All values below are estimates from a machine-learned model of what the named method would give, not calculations or measurements. Some random noise has been added.

Checked the ML-estimated r2SCAN+rVV10 interfacial work of separation for the interface between Pt(111) and B-ended rhenium diboride-type ReB2(0001) containing F at a dose of 7.9e14 cm^-2 (remark: this method has passed no lab check, and failed one on pairs that react) and got 0.8 J/m².
What does ML-estimated HSE06 give for the defect-pair binding energy of an extra Sc atom between lattice sites with one N atom in place of a host Si atom as its nearest neighbour in silicon (remark: all defects neutral)? 2.5 eV.
Within ML-estimated HSE06, the binding energy (drop in energy from two distant neutral defects to one neutral pair) for monolayer MoS2 with C occupying one Mo site sitting right next to a single Co adatom comes to 4.8 eV.
Entry for the Mo_i defect added to a vacant site bordered by three Al in substitutional positions in germanium: ML-estimated HSE06 neutral-interstitial binding energy = 2.3 eV.
For the Mo(110)/TiO2-ended SrTiO3(001) (cubic perovskite structure) interface after the addition of Mn at 11.5 atoms per nm² (remark: not checked against measurements), ML-estimated r2SCAN gives the relaxed interfacial work of separation as about 2.6 J/m².
The ML-estimated HSE06 data give the binding energy (drop in energy from two distant neutral defects to one neutral pair) for silicon with the Fe-on-Si substitution sitting right next to Cr occupying one Si site as 2.4 eV.
